Compound & Symmetry & Case & Theory & Surface energy [J/m²] \\
\hline
Sn3 Th3 Zn1(10-1) slab & C2/m, #12 & - & ML-r²SCAN & 1.04 \\
Ti4P3S & P-6m2 & (10-11) surface & ML-r²SCAN & 1.55 \\